Neural-network predictions for known or invented materials.

[ML-r²SCAN, quasi-harmonic to first order] Nb2Ru in P42/mnm: average linear CTE at room temperature (r2SCAN) = 5.9 ppm/°C
[ML-r²SCAN, quasi-harmonic to first order] C8H8Br2O in P21: average linear CTE at room temperature (r2SCAN) = 23.8 ppm/°C
[ML-r2SCAN meta-GGA] Ca2TaN3 in C2/c: direction-averaged coefficient of linear thermal expansion (CLTE) at room temperature = 9.6 ppm/°C
[ML-r2SCAN meta-GGA] titanium monocarbide in Fm-3m: direction-averaged coefficient of linear thermal expansion (CLTE) at room temperature = 6.0 ppm/°C